Machine-learning estimates, not calculations

ML-predicted HSE06 predicts that the complex formed by a substitutional Na impurity at the Hf site and a F interstitial defect in baddeleyite-type HfO₂ has a binding energy of the complex (Na_Hf[3-] + Fᵢ[-] ⇌ (Na_Hf–Fᵢ)[4-], positive if bound) of 0.03 eV.
ML-estimated HSE06 predicts that the complex formed by a substitutional Cr impurity at the Si site and a substitutional F impurity at the Si site in 4H-SiC (space group #186) has a binding energy of the complex (Cr_Si[+] + F_Si[2+] ⇌ (Cr_Si–F_Si)[3+], positive if bound) of 0.4 eV.